Machine-learning estimates, not calculations

fcc Ag (111)/cuprite Cu2O (111); estimated r²SCAN+rVV10 (remark: this method failed a lab check: work of separation); work of interfacial separation: 1.75 J m-2
RuAl (110) on LaScO3 (100); estimated r²SCAN+rVV10 (remark: this method failed a lab check: a work of adhesion's change between two substrates); work of separation (WoS): 1.6 J m-2
rutile IrO2 (100)/cubic Rb2S (110); estimated r²SCAN+rVV10 (remark: this method failed a lab check: work of separation); work of interfacial separation: 1.26 J m-2
Fm-3m KI(110) on Fd-3m Lu2Sn2O7(110); estimated r²SCAN+rVV10; work of interfacial separation: 0.47 J m-2
orthorhombic PbO (100)/trigonal SrMg2N2 (10-11); estimated r²SCAN+rVV10; work of interfacial separation: 0.45 J m-2
orthorhombic PtGe2 (010)/hcp Lu (0001); estimated r²SCAN+rVV10; work of interfacial separation: 3.19 J m-2
cubic RhSi (100)/trigonal CdAs2O6 (10-10); estimated r²SCAN+rVV10 (remark: this method failed a lab check: work of separation); work of interfacial separation: 2.78 J m-2
tetragonal Hf5Te4 (110)/MoSi2-type TaNi2 (001); estimated r²SCAN+rVV10; work of interfacial separation: 2.34 J m-2
orthorhombic NiGe (001)/orthorhombic Co2Si (100); estimated r²SCAN+rVV10; work of interfacial separation: 3.5 J m-2
fcc Al (111)/trigonal GaPO4 (0001); estimated r²SCAN+rVV10 (remark: this method failed a lab check: work of separation); work of interfacial separation: 2.16 J m-2
P63/mmc BN(0001) on F-43m CdSe(111)A; estimated r²SCAN+rVV10; work of interfacial separation: 0.24 J m-2
Fm-3m Pt(100) on Pm-3m TiIr3(111); estimated r²SCAN+rVV10; work of interfacial separation: 4.97 J m-2